Formula & Symmetry & Case & Theory & Remark & Result \\
\hline
Ga2AlN3 & Cmc21 & interstitial H & ML-DD-RSH-CAM & further charges may be stable & trap depth Ec − Et (+/0) 0.81 eV \\
La3Zn3Ga2 & Cmcm & - & ML-r2SCAN & - & unscreened free-electron (Drude) plasma energy 2.23 eV \\
orthorhombic nickel metavanadate (NiV2O6) & #60 & Ni self-interstitial (Ni_i), growth conditions giving the lowest defect formation energy & ML-r2SCAN with HSE06 band edges & further charges may be stable & ΔEf(q = +2) with the Fermi energy at the VBM -2.15 eV \\
tetragonal PdLu2RaO5 & #127 & - & ML-r2SCAN shifted to the HSE06 gap & - & α_dir(589 nm) 0.0 per μm \\